ML-r2SCAN+rVV10 predicts that RbNiPS4 (I4/mcm) has an electron effective mass m* of 1.11 mₑ.
ML-r²SCAN gives Na2Cu2HfS4 (P42/mcm) an electron effective mass m* of 0.62 mₑ.